{"compound": "LaScO3/K0.5Na0.5NbO3 on AgTaO3(001)", "method": "an ML model of a dielectric-dependent hybrid + SOC", "remark": "this method failed a lab check", "electron barrier from the first layer into the second [eV]": -3.21}
{"compound": "KTaO3–La0.5Bi0.5In0.5Y0.5O3 heterointerface grown on YInO3(001)", "method": "an ML model of a dielectric-dependent hybrid + SOC", "remark": "this method failed a lab check", "electron barrier from the first layer into the second [eV]": 1.19}
{"compound": "BaHf0.75Ti0.25O3–BiScO3 heterointerface grown on YScO3(001)", "method": "an ML model of a dielectric-dependent hybrid + SOC", "remark": "this method failed a lab check", "electron barrier from the first layer into the second [eV]": 0.10}
{"compound": "β-(Al0.75Ga0.25)2O3–β-(Al0.375Ga0.625)2O3 heterointerface grown on β-Al1.25Ga0.75O3(001)", "method": "an ML model of a dielectric-dependent hybrid + SOC", "remark": "this method failed a lab check", "electron barrier from the first layer into the second [eV]": -0.71}
{"compound": "Ba0.5Ca0.5TiO3/BaZrO3 on LSAT(001)", "method": "an ML model of a dielectric-dependent hybrid + SOC", "remark": "this method failed a lab check", "electron barrier from the first layer into the second [eV]": 1.26}
{"compound": "BaZr0.25Hf0.75O3–Ba0.5Sr0.5Hf0.25Sn0.75O3 heterointerface grown on KTaO3(001)", "method": "an ML model of a dielectric-dependent hybrid + SOC", "remark": "this method failed a lab check", "electron barrier from the first layer into the second [eV]": -0.51}
{"compound": "KTa0.25Nb0.75O3–CaSnO3 heterointerface grown on GdScO3(001)", "method": "an ML model of a dielectric-dependent hybrid + SOC", "remark": "this method failed a lab check", "electron barrier from the first layer into the second [eV]": 1.14}
{"compound": "NaTaO3–K0.5Ag0.5TaO3 heterointerface grown on SrTiO3(001)", "method": "an ML model of a dielectric-dependent hybrid + SOC", "remark": "this method failed a lab check", "electron barrier from the first layer into the second [eV]": -0.35}
{"compound": "NaTaO3–KTa0.5Sb0.5O3 heterointerface grown on SrTiO3(001)", "method": "an ML model of a dielectric-dependent hybrid + SOC", "remark": "this method failed a lab check", "electron barrier from the first layer into the second [eV]": 0.74}
{"compound": "KTaO3–SrSnO3 heterointerface grown on PbZr0.75Ti0.25O3(001)", "method": "an ML model of a dielectric-dependent hybrid + SOC", "remark": "this method failed a lab check", "electron barrier from the first layer into the second [eV]": -0.01}
{"compound": "NaNbO3/AgTaO3 on BaTiO3(001)", "method": "an ML model of a dielectric-dependent hybrid + SOC", "remark": "this method failed a lab check", "electron barrier from the first layer into the second [eV]": 0.54}
{"compound": "AgTa0.5Nb0.5O3–PbGeO3 heterointerface grown on K0.5Na0.5Nb0.5Sb0.5O3(001)", "method": "an ML model of a dielectric-dependent hybrid + SOC", "remark": "this method failed a lab check", "electron barrier from the first layer into the second [eV]": -1.60}